# Values estimated by a neural network for real and hypothetical materials

Formula & Space group & Method & Isochoric specific heat at 298 K [J/(g K)] \\
\hline
VZnNiF₆ & C2/c & ML-r2SCAN+U & 0.652 \\